These calculated values have been blurred a little, so none is exact.

Note on a Σ7(123) grain boundary in Cu with S at interstitial site 3 and C substituted at the tight site in a 2-fold supercell: grain boundary segregation energy per defect with approximate r²SCAN (Ansatz, on a learned potential's structure, mesh ang: 45) is -0.6 eV.
Our approximate hybrid DFT (HSE06) estimate of the E_bind (energy released on pairing) for neutral defects for N_B–C_B in hexagonal boron nitride is about 0.79 eV.
For β-Ga2O3/β-AlIn0.25Ga0.75O3 on β-AlGaO3(−201) (remark: this method failed a lab check: barrier for holes), the approximate dielectric-dependent hybrid with spin–orbit coupling VBM of β-Ga2O3 relative to β-AlIn0.25Ga0.75O3 is -0.1 eV.
The approximate r²SCAN+rVV10 with HSE06 band edges prediction for the CBM of HfSe3 relative to PtTe2 of a bilayer with HfSe3 on top of PtTe2 (remark: unreliable, as it has next to no gap) is about -0.2 eV.
Density functional theory with approximate hybrid DFT (HSE06) puts the partitioning energy (bulk InAs minus bulk GaSb) for Cu as an interstitial at the interface of InAs on GaSb(001) (1.33×10¹⁴ per cm²) at about -0.16 eV.
With approximate hybrid DFT (HSE06), the E(interstitial at interface) − E(main interface site) for an interstitial hydrogen atom at the interface of In0.5Al0.5P grown on (001)-oriented In0.5Ga0.5P (1.55×10¹⁴ per cm²) is 0.0 eV.
The approximate PBE0 number for the (-3/-2) level relative to the valence band maximum of F on O's site next to Hf on Al's site in alpha-Al2O3 (R-3c) (remark: some electrons of F_O–Hf_Al(-3) may be the host's own) is about 8.09 eV.
The predicted work of interfacial separation for GeO2(110) [P42/mnm] on MoS2(0001) [P63/mmc], using approximate r²SCAN+rVV10, is 0.09 J m⁻².
Evaluating the CBM of In0.125Al0.875Sb relative to In0.75Al0.25As0.625Sb0.375 for the In0.75Al0.25As0.625Sb0.375/InAlSb (12.5% In) interface on a (001) InAs substrate with approximate HSE06 with spin–orbit coupling gives about 1.02 eV.
Here the CBM of Ge0.96875Sn0.03125 relative to GaAs0.375Sb0.625 for the GaAsSb (62.5% Sb)/GeSn (3.125% Sn) interface on a (110) GaAs0.6875Sb0.3125 substrate (remark: this method failed a lab check: barrier for electrons) is given by approximate HSE06 with spin–orbit coupling as -0.5 eV.
Q: What is the approximate r²SCAN+rVV10 with HSE06 band edges CBM of SrAgP relative to Nd2O3 for P63/mmc SrAgP(0001) on P-3m1 Nd2O3(01-11) (remark: 4f levels left out)? A: about 0.7 eV.
The partitioning energy (bulk In0.5Al0.5As minus bulk InP) that approximate DFT (r2SCAN) assigns to Mn in place of Al or In at the interface of In0.5Al0.5As on InP(001) (1.43×10¹⁴ per cm²) is about -0.06 eV.
Property: CBM of Al0.625Ga0.375P relative to GaP; system: the GaP/AlGaP (62.5% Al) interface on a (001) GaP substrate; approximate HSE06 with spin–orbit coupling value: -0.4 eV.
[approximate r²SCAN+rVV10 with HSE06 band edges] The VBM of MoTeSe relative to WSTe for a bilayer with WSTe on top of MoTeSe (remark: this method failed a lab check: barrier for holes) is -1.0 eV.
Approximate r²SCAN (VASP, relaxed) puts the ΔΦBn for Sb for Si in plane 2 (site 1, with 4 Si as neighbours) at a contact of amorphous Ti0.50Si0.50 on Si, sample 1 at about 0.0 eV.
Method: approximate hybrid DFT (HSE06); property: E_bind (energy released on pairing) for neutral defects; structure: In_Ga–In_Ga in wurtzite gallium mononitride; value: about 0.59 eV.
